{"compound": "amorphous SiO2/HfO2 interface modified by an oxide layer of 75 at.% Nd and 25 at.% Ba on a cation basis", "method": "ML-r²SCAN", "remark": "a learned potential made the glass; this method failed a lab check; the HfO2 is largely crystalline", "threshold shift [V]": -0.848}
{"compound": "amorphous SiO2/HfO2 with an oxide layer of Zr, at 3.6×10¹⁴ cations/cm²", "method": "ML-r²SCAN", "remark": "a learned potential made the glass; this method failed a lab check; the HfO2 is largely crystalline", "threshold shift [V]": -0.091}